Learned estimates of DFT results for materials that may not exist (not first-principles results).

With ML-r2SCAN shifted to the HSE06 gap, we obtain for orthorhombic Cs3RbHfPbO6 (No. 63) a predicted E_onset − E_g of 0.302 eV.
With ML-r2SCAN+rVV10 shifted to the HSE06 gap, we obtain for monoclinic sodium cerium plutonium selenide Na3Ce2PuSe6 (No. 12) a predicted E_onset − E_g of 0.151 eV.